ML-DFT-r2SCAN predicts that YMg$_2$ [P$\bar{6}$2m] (remark: without LO-TO splitting) has a highest Γ-point phonon frequency of 263 1/cm. ML-DFT-r2SCAN gives ordered Sr$_2$CaMo$_{0.75}$W$_{0.25}$O$_6$ [Pmmn] (remark: without LO-TO splitting) a highest Γ-point phonon frequency of 845 1/cm.